Estimates, from a fitted model

ML-estimated band gap [eV]:
BiOBr0.9I0.1: 2.29
KSnLiSe3: 2.03
Cu2CdSn0.7Si0.3S4: 1.68
Ho4Sn(SO)4: 2.23
SrLa2Mo3O10 (#58): 0.79
K9OsN7Br2: 1.72
InSb0.142As0.858: 0.25
CdZn(SCSb)4: 1.90
CeZn2.8Mn0.2P3: 0.59
RbGdZnS3: 3.62
PrVO3.76Se0.24 (P21/c): 2.12
TlSbSnP4: 0.96
Dy5S7: 2.74
Cu5GaSe4: 1.33
BaHfSb2O8: 3.66
Li2Ga2Ge4Se3S6: 2.40
KBe3GaSe5: 3.23
Ge0.2Te0.4Pb0.6Se0.8: 0.66
Ga2CuTe4 (I-4): 1.03
Tl0.96In0.9Sn0.04Se2 (#140): 1.42
Nd0.2Ce0.8BrO: 2.90
InP0.14Sb0.86: 0.20
BaS3Re: 0.66
Si0.21Ge0.79: 0.94